These notes report only estimates from a machine-learned model of what the named methods would give, not calculations or measurements. Some random noise has been added.

As for one vanadium atom in an interstitial position directly beside one Au atom in place of a host Ge atom in germanium, the pair dissociation energy (energy needed to split the neutral pair into isolated neutral defects) with ML-estimated HSE06 comes out at about 1.85 eV.
The entry for the Be_W substitutional defect as a nearest neighbour of As substituting for Se in bulk 2H-WSe2 records the ML-estimated HSE06 defect binding energy (pair and separate parts all uncharged, positive means bound) as about 0.31 eV.
For the interface between TiN(001) and N-ended tungsten carbide-type TaN(10-12) containing 2.3e14 atoms/cm² of Mn (remark: this method has passed no lab check, and failed one on pairs that react), the relaxed adhesion energy (work per area to split the interface, minimized over which surface keeps the impurity) expected from ML-estimated r2SCAN+rVV10 is 1.21 J/m2.
Here the work of separation (relaxed separated slabs minus the joined interface, per unit area, with the impurity on its preferred side) for an overlayer of Pb(001) on FeSi-type RhSi(110) with an amount of C equivalent to 1.12 ML at the buried interface (remark: not checked against measurements) is given by ML-estimated r2SCAN as 0.7 J/m2.
ML-estimated HSE06 defect-defect binding energy for the Co-on-Ga substitution and substitutional Se on the N site on neighbouring sites in GaN (remark: all defects neutral): 1.3 eV.
The ML-estimated HSE06 data give the incremental interstitial binding energy for an interstitial F atom attached to the Sb2V complex in Si (remark: all defects neutral) as 2.7 eV.
Checked the ML-estimated HSE06 neutral-pair binding energy (positive when the pair is more stable than its separate neutral parts) for substitutional O on the Se site in the first coordination shell of S at a site normally held by Se in WSe2 (P63/mmc) and got 0.3 eV.
The predicted neutral-pair binding energy for the nearest-neighbour configuration of La at a site normally held by Si and Br occupying one Si site in Si, using ML-estimated HSE06, is about 3.56 eV.
The ML-estimated r2SCAN data give the segregation energy (dopant energy at the best interface site minus that inside the semiconductor) for the Zr5Ge3/Ge(111) interface with the Mn interstitial (remark: an idealized interface) as -3.2 eV.
ML-estimated HSE06 predicts the pair dissociation energy (energy needed to split the neutral pair into isolated neutral defects) for the nearest-neighbour pair of Cu at an interstitial site and Na at a site normally held by Ga in GaAs (F-43m) to be 1.9 eV.
